The numbers that follow are not calculations or measurements: all are machine-learned estimates of what the specified method would give. Some random noise has been added.

With the ML-estimated r2SCAN functional, the segregation energy per atom (most stable interface position minus a position inside the semiconductor) for Ru at an interstitial site at the buried interface of Hf5Ge3-covered Si(110) (remark: an idealized interface) works out to -3.27 eV.
We consider interstitial Mo at the junction of Ti2Cu3 and Si(001) (remark: an idealized interface), for which the ML-estimated r2SCAN segregation energy (minimum dopant energy over interface sites minus its energy within the semiconductor) is about -2.30 eV.
Within ML-estimated r2SCAN, the segregation energy (best interface site versus semiconductor bulk, negative values favour pile-up) for the B_Si substitutional defect at the interface that Si(001) forms with Sc (remark: an idealized interface) comes to -1.1 eV.
Method: ML-estimated r2SCAN; property: interfacial segregation energy; structure: a substitutional As atom where YRh2 (relaxed from COD 1537870) meets Si(001) (remark: an idealized interface); value: about -0.5 eV.
We report the ML-estimated r2SCAN interface segregation energy (referenced to the dopant inside the semiconductor, negative if the best interface site attracts it) for substitutional Sb sitting between the Y5Ge3 (Mn5Si3 type) film and the Si(001) surface (remark: an idealized interface) as -0.91 eV.
Within the ML-estimated r2SCAN approximation, the segregation energy per dopant atom for interstitial vanadium at the plane of contact between ScSi and Si(111) (remark: an idealized interface) takes the value -2.0 eV.
The table lists the ML-estimated r2SCAN best-site segregation energy for Zn on a host lattice site at the interface of Si(110) with an overlayer of Ta3Sn (remark: an idealized interface) as -1.9 eV.
Within ML-estimated r2SCAN, the interface segregation energy for an interface between In (body-centred tetragonal) and Si(110) containing one Fe atom in an interstitial position (remark: an idealized interface) comes to -1.8 eV.
Note that the ML-estimated r2SCAN interfacial segregation energy for interstitial Ta at the plane of contact between Ni3Si (Cu3Au type) and Ge(111) (remark: an idealized interface) is -3.3 eV.
What does ML-estimated r2SCAN give for the interface segregation energy (lowest-energy interface site minus semiconductor bulk site) of Se substituting for Si at the Si(111) face beneath a layer of TiOs (remark: an idealized interface)? about -2.0 eV.
ML-estimated r2SCAN | the NbGe2/Si(111) heterointerface hosting Sn on a host lattice site (remark: an idealized interface) | solute segregation energy (energy with the dopant at its preferred interface site less that with it in the semiconductor) | -0.6 eV
